The (111) surface plane of Tl₂AsSe [P4/mmm] was studied in ML-RPBE, where its energy of sulfur adsorption with the revised Perdew–Burke–Ernzerhof (RPBE) functional equals 0.27 eV.

Within ML-RPBE, the (100) surface of PtFeS [P213] is found to have an energy of hydrogen adsorption with the revised Perdew–Burke–Ernzerhof (RPBE) functional of -0.18 eV.

The (010) surface plane of YNbO₄ (yttrium niobate) [P2/c] was studied in an ML model of the study of adsorption in HSE06 (starting from r2SCAN's structures), where its OH adsorption energy (HSE06) equals 2.19 eV.

Within ML-RPBE, the (100) surface plane of LaCoSb₂ [I4/mmm] is found to have an energy of hydrogen adsorption with the revised Perdew–Burke–Ernzerhof (RPBE) functional of -0.31 eV.